# ML estimates for possibly hypothetical materials (not calculations)

ML-r2SCAN run on HfAl9Cu5Se20 (111) surface in Cm finished: surface energy γ = 0.39 J m-2
ML-PBEsol run on VLa2LiS5 (100) surface in Cm finished: surface energy γ = 0.63 J m-2
ML-r2SCAN run on AlGaZnAs2S (0001) surface in P3m1 finished: surface energy γ = 0.75 J m-2
ML-r2SCAN run on Cd3SiO (10-11) surface in R-3m finished: surface energy γ = 0.49 J m-2
ML-r2SCAN+rVV10 run on Fe2Ti2Mg (103) surface in Immm finished: surface energy γ = 1.89 J m-2
ML-r2SCAN+rVV10 run on Pt5Ti (110) surface in Cmmm finished: surface energy γ = 2.50 J m-2
ML-r2SCAN+rVV10 run on Ru2InZnSc (112) surface in I4/mcm finished: surface energy γ = 1.75 J m-2
ML-r2SCAN run on Li3CsTe2 (001) surface in C2/m finished: surface energy γ = 0.21 J m-2